# Predictions of a model fitted to DFT for materials that may not exist (not first-principles results)

With ML-r2SCAN with hybrid band edges, we obtain for the GaAs–amorphous MgO0.86N0.1 interface (remark: a learned potential made the glass; this method failed a lab check) a ΔEc (insulator relative to the semiconductor) of 1.05 eV.
Calculations on the GaN–amorphous Al0.5Tb0.5O0.91N0.39 interface with ML-r2SCAN with hybrid band edges (remark: a learned potential made the glass; this method failed a lab check; 4f levels left out) yield a ΔEc (insulator relative to the semiconductor) of 1.37 eV.
Calculations on amorphous Ca0.9Al0.1O1.05 on InGaAs2 with ML-r2SCAN with hybrid band edges (remark: a learned potential made the glass; this method failed a lab check) yield a ΔEc (insulator relative to the semiconductor) of 2.34 eV.
Calculations on amorphous Y0.9Ta0.1O1.6 on GaN with ML-r2SCAN with hybrid band edges (remark: a learned potential made the glass; this method failed a lab check) yield a ΔEc (insulator relative to the semiconductor) of 1.49 eV.